Learned estimates of DFT results for known or invented materials (not first-principles results).

Crystal	Functional	Remark	E_form [eV atom⁻¹]
amorphous Sc83Ni17 oxide	ML-r2SCAN+rVV10	a learned potential made the glass	-3.51
glassy K₁₁S₈₉	ML-r2SCAN+rVV10	a learned potential made the glass	-0.13
glassy Al₀.₈₈Hf₀.₁₂O₁.₅₆	ML-r2SCAN+rVV10	a learned potential made the glass	-3.30
amorphous W56Nb35Zr9	ML-r2SCAN	a learned potential made the glass	0.30
glassy Zr₀.₅₂Hf₀.₃₉Lu₀.₀₉O₁.₉₅₅	ML-r2SCAN+rVV10	a learned potential made the glass	-3.71
amorphous As61In10Ge6Se23	ML-r2SCAN+rVV10	a learned potential made the glass	-0.06
amorphous Ti57Y43 oxide	ML-r2SCAN+rVV10	a learned potential made the glass	-3.60
glassy Si₀.₇₃B₀.₂₇OxNy (N/(N+O) = 0.3)	ML-r2SCAN+rVV10	a learned potential made the glass	-2.21